Machine-learning estimates, not calculations

P6₃/mcm Zr₅Si₃(0001) grown on P4/mmm CoPt(100)
functional: ML-estimated r2SCAN+rVV10
W_sep: 4.46 J m⁻²

P-3m1 SiTe₂(10-10) grown on Pmn2₁ AgCd₂GaS₄(100)
functional: ML-estimated r2SCAN+rVV10
remark: this method failed a lab check: work of separation
W_sep: 0.31 J m⁻²

Im-3m Mo(110) grown on R-3m NiBr₂(0001)
functional: ML-estimated r2SCAN+rVV10
remark: this method failed a lab check: work of separation
W_sep: 0.45 J m⁻²

Fm-3m Au(111) on I4/mmm KAgO(101)
functional: ML-estimated r2SCAN+rVV10
remark: this method failed a lab check: work of separation
W_sep: 0.68 J m⁻²

Fm-3m LaSb(100) on P-4m2 InGaAs2(100) [zincblende (110)]
functional: ML-estimated r2SCAN+rVV10
remark: this method failed a lab check: work of separation
W_sep: 0.71 J m⁻²

Cmcm NiB(010) grown on Fm-3m LuS(100)
functional: ML-estimated r2SCAN+rVV10
W_sep: 2.11 J m⁻²

R-3m CuCrO₂(1-102) grown on F-43m AlSb(110)
functional: ML-estimated r2SCAN+rVV10
W_sep: 1.18 J m⁻²

I-4 Ni₃P(101) grown on P-6m2 WC(10-11)
functional: ML-estimated r2SCAN+rVV10
W_sep: 4 J m⁻²

F-43m GaAs(110) grown on Pnma Bi₂S₃(100)
functional: ML-estimated r2SCAN+rVV10
W_sep: 0.44 J m⁻²

Pbcn FeAl3Si2(110) on P21 Te2O5(10-1)
functional: ML-estimated r2SCAN+rVV10
remark: this method failed a lab check: work of separation
W_sep: 3.2 J m⁻²

P-6m2 TaN(10-10) grown on Pnma BaH₂(100)
functional: ML-estimated r2SCAN+rVV10
remark: this method failed a lab check: work of separation
W_sep: 1.29 J m⁻²

P4₂/mnm GeO₂(110) grown on P4₂/mnm TiO₂(100)
functional: ML-estimated r2SCAN+rVV10
W_sep: 0.5 J m⁻²

Cmcm LaRh(010) grown on P6₃/mmc AgCoO₂(0001)
functional: ML-estimated r2SCAN+rVV10
remark: this method failed a lab check: work of separation
W_sep: 2.8 J m⁻²

Pm-3m ScRh₃(100) grown on I-4 ZnAl₂Te₄(100)
functional: ML-estimated r2SCAN+rVV10
remark: this method failed a lab check: work of separation
W_sep: 2.46 J m⁻²

P63/mmc Hf3Al3C5(0001) on R-3m LiCoO2(10-14)
functional: ML-estimated r2SCAN+rVV10
remark: this method failed a lab check: work of separation
W_sep: 3.29 J m⁻²

Pnma CaSc2O4(001) on F-43m SiC(100)
functional: ML-estimated r2SCAN+rVV10
W_sep: 2.06 J m⁻²

I4/mmm TaNi₂(112) grown on P4/nmm Ba₂OTe(001)
functional: ML-estimated r2SCAN+rVV10
remark: this method failed a lab check: work of separation
W_sep: 1 J m⁻²

Pnma LaLuO₃(001) grown on Fm-3m BaF₂(110)
functional: ML-estimated r2SCAN+rVV10
W_sep: 0.96 J m⁻²

rock salt-type TaN(110) with a CuPd(110) overlayer
functional: ML-estimated r2SCAN+rVV10
remark: this method has passed no lab check, and failed one on pairs that react
W_sep: 3.8 J m⁻²

Fm-3m Li₃Sb(111) grown on P-42₁m BaS₃(100)
functional: ML-estimated r2SCAN+rVV10
W_sep: 0.74 J m⁻²

F-43m CdSe(111)A grown on Immm CsO(010)
functional: ML-estimated r2SCAN+rVV10
W_sep: 0.63 J m⁻²

P4/mmm TaRu(110) grown on P6/mmm SrPd₅(0001)
functional: ML-estimated r2SCAN+rVV10
W_sep: 4.94 J m⁻²

Pm-3m Pd₃Sn(111) grown on Pm-3m ScPd₃(111)
functional: ML-estimated r2SCAN+rVV10
W_sep: 3.53 J m⁻²

Fm-3m LiF(100) grown on P-3m1 CaMg₂As₂(10-11)
functional: ML-estimated r2SCAN+rVV10
W_sep: 0.44 J m⁻²